Machine-learning estimates, not calculations

monoclinic HfO2, extra Cr atom between lattice sites immediately neighbouring K at an interstitial site / ML-HSE06 / binding energy (positive if they attract) (Cr_i(+2) + K_i(+1) → Cr_i–K_i(+3)) -0.22 eV
rutile SnO2, Ba at a Sn site next to interstitial Li / estimated HSE06 / energy released by the reaction Ba_Sn(-2) + Li_i(+1) → Ba_Sn–Li_i(-1) 1.16 eV
zinc-blende GeSi, B substituting for Si next to interstitial vanadium, ordered arrangement of the alloy atoms / ML-estimated HSE06 / pairing energy (Fermi energy at mid-gap, isolated defects minus complex) 0.66 eV
wurtzite AlN, Sn in place of one Al atom paired with interstitial Co / ML-HSE06 / binding energy (positive if they attract) (Sn_Al(+1) + Co_i(+2) → Sn_Al–Co_i(+3)) -1.32 eV
low quartz (SiO2), substitutional Hf on the Si site paired with the Zn_Si substitutional defect at nearest-neighbour distance / ML-predicted HSE06 / energy lowering upon pairing, Hf_Si(0) + Zn_Si(-2) → Hf_Si–Zn_Si(-2) 0.04 eV
monoclinic ZrO2, Sr on Zr's site next to interstitial Cu / estimated HSE06 / binding energy (positive if they attract) (Fermi level at the host's own trapped hole's level) -0.42 eV
diamond, Mn at an interstitial site as a nearest neighbour of one Be atom in place of a host C atom / ML-predicted HSE06 / pair binding energy at total charge +1 5.35 eV
h-BN [P63/mmc], nearest-neighbor pair of an O_N substitution and lithium at a boron site / ML-estimated HSE06 / equilibrium binding energy at mid-gap 4.5 eV